Neural-network predictions for possibly hypothetical materials.

Calculations on Rb2NaNi2F7 (I4/mmm) with ML-r2SCAN+U shifted to the HSE06 gap yield an Abbe number of 71.